Values estimated by a neural network for possibly hypothetical materials.

Q: What does ML-r²SCAN give for largely disordered SrTa/HfO2 (remark: a learned potential made the glass)?
A: The unrelaxed work of separation is 3.20 J/m2.